# Machine-learning estimates for known or invented materials (not first-principles results)

ML-r2SCAN+rVV10 run on amorphous Sb37Ge4Se51S8 (remark: a learned potential made the glass) finished: density ρ = 4.98 g/cm3
ML-r²SCAN run on W4Rh5Al in P4/mmm finished: B0 = 293 GPa
ML-r2SCAN+rVV10 with HSE06 band edges run on cubic Si (110) on a rhombohedral InBO3 (10-11) substrate finished: barrier height for holes going from Si to InBO3 = 3.54 eV
ML-r2SCAN with HSE06's shift run on amorphous Ta88Zn12 oxide (remark: a learned potential made the glass; this method failed a lab check) finished: predicted Tauc gap = 4.67 eV
ML-HSE06 with spin–orbit coupling run on junction between Ge and GaP0.1875As0.8125 grown on GaAs(110) (remark: this method failed a lab check) finished: barrier height for holes going from Ge to GaAs0.8125P0.1875 = 0.65 eV
ML-r2SCAN+rVV10 run on amorphous Al42Zr31Hf27 oxide (remark: a learned potential made the glass) finished: formation energy per atom (E_form) = -3.51 eV per atom
ML-r²SCAN run on Zr3Pt/a-ZrO2 interface (remark: a learned potential made the glass; this method failed a lab check) finished: effective work function = 3.68 eV
ML-HSE06 run on Ca2Sc2Sn2O in I4/mmm finished: predicted electronic band gap = 0.00 eV
ML-r2SCAN with HSE06 band edges run on AgCu2SbS4 in I-42m, magnesium substituting for copper (Mg_Cu) (remark: further charges may be stable) finished: E(0/-1) - E_VBM = 0.73 eV
an ML model of a dielectric-dependent hybrid with spin–orbit coupling run on junction between Pb0.5Ba0.5ZrO3 and BaZrO3 grown on SrTiO3(001) (remark: this method failed a lab check) finished: barrier height for holes going from Ba0.5Pb0.5ZrO3 to BaZrO3 = 1.06 eV
ML-r2SCAN+rVV10 run on NiAl(110) on TiO2(101) (rutile structure) (remark: this method failed a lab check) finished: work of separation W_sep = 1.20 J m-2
ML-r²SCAN run on KLiZn2As2 in P-3m1 finished: ion-clamped dielectric constant (r²SCAN) = 8.8